Machine-learning estimates, not calculations

Calculations on V (110) on a cubic GeTe (110) substrate with ML-predicted r2SCAN+rVV10 (remark: this method failed a lab check: work of separation) yield a work of separation of 2.83 J/m².

Calculations on ZrC (100) on a MnAl (001) substrate with ML-predicted r2SCAN+rVV10 yield a work of separation of 2.95 J/m².

With ML-predicted r2SCAN+rVV10, we obtain for ThS2 (100) on a PbSe (100) substrate a work of separation of 0.32 J/m².

Calculations on Ru (0001) on a LaCu2 (0001) substrate with ML-predicted r2SCAN+rVV10 yield a work of separation of 3.64 J/m².

With ML-predicted r2SCAN+rVV10, we obtain for I41md NbP(001) on Fm-3m NaBr(110) (remark: this method failed a lab check: work of separation) a work of separation of 0.81 J/m².

Calculations on RbDyS2 (0001) on a hexagonal CdS (10-10) substrate with ML-predicted r2SCAN+rVV10 yield a work of separation of 0.34 J/m².

With ML-predicted r2SCAN+rVV10, we obtain for P4/mmm FePd(001) on P63/mmc Dy(0001) a work of separation of 3.61 J/m².

Calculations on ZrSi2 (001) on a Ge (111) substrate with ML-predicted r2SCAN+rVV10 (remark: this method failed a lab check: work of separation) yield a work of separation of 1.85 J/m².

With ML-predicted r2SCAN+rVV10, we obtain for NiAl (111) on a cubic ZrO2 (111) substrate (remark: this method failed a lab check: work of separation) a work of separation of 1.44 J/m².

Calculations on MgAl2O4 (110) on a Sr2SnS4 (100) substrate with ML-predicted r2SCAN+rVV10 yield a work of separation of 0.66 J/m².

With ML-predicted r2SCAN+rVV10, we obtain for Y(0001) on CoSi2(111) (fluorite structure) (remark: this method has passed no lab check, and failed one on pairs that react) a work of separation of 3.89 J/m².

Calculations on Ir (110) on a SrPd2 (100) substrate with ML-predicted r2SCAN+rVV10 yield a work of separation of 3.44 J/m².

Calculations on ZrIr3 (111) on a KH (100) substrate with ML-predicted r2SCAN+rVV10 (remark: this method failed a lab check: work of separation) yield a work of separation of 1.19 J/m².

Calculations on the PdSi (111)–Ru (0001) interface with ML-predicted r2SCAN+rVV10 (remark: this method has passed no lab check, and failed one on pairs that react) yield a work of separation of 3.69 J/m².

Calculations on tetragonal YSi2 (101) on a CuSbS2 (001) substrate with ML-predicted r2SCAN+rVV10 (remark: this method failed a lab check: work of separation) yield a work of separation of 1.41 J/m².

With ML-predicted r2SCAN+rVV10, we obtain for Pt (100) on a TlCl (110) substrate (remark: this method failed a lab check: work of separation) a work of separation of 1.19 J/m².

Calculations on YB2 (11-20) on an YSi (001) substrate with ML-predicted r2SCAN+rVV10 yield a work of separation of 2.18 J/m².

With ML-predicted r2SCAN+rVV10, we obtain for V6Si5 (011) on a NbIr (100) substrate a work of separation of 4.62 J/m².

Calculations on Ni3P (101) on a Zr2InN (0001) substrate with ML-predicted r2SCAN+rVV10 yield a work of separation of 4.66 J/m².

With ML-predicted r2SCAN+rVV10, we obtain for V3Si (100) on a LuS (100) substrate a work of separation of 2.07 J/m².

With ML-predicted r2SCAN+rVV10, we obtain for tetragonal PbTiO3 (210) on a Cu2HgSiTe4 (001) substrate a work of separation of 0.87 J/m².

With ML-predicted r2SCAN+rVV10, we obtain for Pnnm NiSb2(110) on P63/mmc Ti(10-11) a work of separation of 3.52 J/m².

Calculations on the BeAl2O4 (101)–Y (0001) interface with ML-predicted r2SCAN+rVV10 (remark: this method failed a lab check: a work of adhesion's change between two substrates) yield a work of separation of 2.16 J/m².

Calculations on Bi2O2Se (112) on a Sr2Sn (101) substrate with ML-predicted r2SCAN+rVV10 yield a work of separation of 2.02 J/m².